Neural-network predictions for materials that may not exist (not calculations).

Formula; Space group; Theory; ħω_p [eV]
monoclinic EuZr(AsO4)2; #12; ML-r2SCAN meta-GGA; 0.4
cubic ScTiZn2; #225; ML-r2SCAN meta-GGA; 3.0